Rough figures, taken from calculations and perturbed at random

{"formula": "2H-aluminium nitride", "case": "nearest-neighbor Li_Al–S_N pair", "xc": "approximate hybrid DFT (HSE06)", "binding energy (positive if they attract) (Li_Al(-2) + S_N(+1) → Li_Al–S_N(-1)) [eV]": 2.16}
{"formula": "hexagonal La2O3", "sg": "P-3m1", "case": "N on O's site next to N on O's site", "xc": "approximate hybrid DFT (HSE06)", "remark": "the host may rearrange around N_O–N_O(+8); N_O–N_O(+8) may not be converged; N_O(+4) may not be converged; a level of N_O–N_O may be missing", "binding energy (positive if they attract) (N_O(+4) + N_O(+4) → N_O–N_O(+8)) [eV]": -1.39}
{"formula": "monoclinic zirconium(IV) oxide", "sg": "P21/c, no. 14", "case": "nearest-neighbor C_O–Ga_Zr pair", "xc": "approximate hybrid DFT (HSE06)", "binding energy (positive if they attract) (C_O(+2) + Ga_Zr(-1) → C_O–Ga_Zr(+1)) [eV]": 2.62}
{"formula": "wurtzite ZnO", "sg": "P63mc", "case": "F on O's site next to N on O's site", "xc": "approximate hybrid DFT (HSE06)", "binding energy (positive if they attract) (between neutral defects) [eV]": 1.49}
{"formula": "4H-carborundum", "case": "nearest-neighbor B_C–P_Si pair", "xc": "approximate hybrid DFT (HSE06)", "binding energy (positive if they attract) (B_C(-1) + P_Si(+1) → B_C–P_Si(0)) [eV]": 1.07}
{"formula": "α-quartz silicon(IV) oxide", "case": "nearest-neighbor Ge_Si–Mg_Si pair", "xc": "approximate hybrid DFT (HSE06)", "remark": "the host may rearrange around Ge_Si–Mg_Si(+2); the host may rearrange around Mg_Si(+1); a lower state of Mg_Si(+1) may be missing", "binding energy (positive if they attract) (Ge_Si(0) + Mg_Si(+1) + h⁺ → Ge_Si–Mg_Si(+2)) [eV]": 0.8}
{"formula": "β-gallium sesquioxide", "case": "nearest-neighbor Ca_Ga–H_i pair", "xc": "approximate hybrid DFT (HSE06)", "binding energy (positive if they attract) (Ca_Ga(0) + H_i(+1) → Ca_Ga–H_i(+1)) [eV]": 0.24}
{"formula": "monoclinic hafnium(IV) oxide", "sg": "P21/c, no. 14", "case": "nearest-neighbor N_O–Ta_Hf pair", "xc": "approximate hybrid DFT (HSE06)", "remark": "the host may rearrange around N_O–Ta_Hf(+5)", "binding energy (positive if they attract) (N_O(+4) + Ta_Hf(+1) → N_O–Ta_Hf(+5)) [eV]": -1.17}
{"formula": "tungstenite (tungsten(IV) sulfide)", "sg": "P63/mmc, no. 194", "case": "nearest-neighbor V_S–H_i pair", "xc": "approximate hybrid DFT (HSE06)", "binding energy (positive if they attract) (v_S(0) + H_i(+1) → v_S–H_i(+1)) [eV]": 1.08}
{"formula": "theta-aluminum(III) oxide", "sg": "C2/m, no. 12", "case": "nearest-neighbor F_O–N_O pair", "xc": "approximate hybrid DFT (HSE06)", "binding energy (positive if they attract) (F_O(+1) + N_O(+1) → F_O–N_O(+2)) [eV]": -0.01}
{"formula": "monoclinic ordered Hf0.5Zr0.5O2", "sg": "Pc, no. 7", "case": "nearest-neighbor La_Zr–N_O pair, an ordered alloy", "xc": "approximate hybrid DFT (HSE06)", "remark": "the host may rearrange around La_Zr–N_O(+6); La_Zr–N_O(+6) may not be converged; the host may rearrange around La_Zr(+2); the host may rearrange around N_O(+7); N_O(+7) may not be converged", "binding energy (positive if they attract) (Fermi level at the host's own trapped hole's level) [eV]": 1}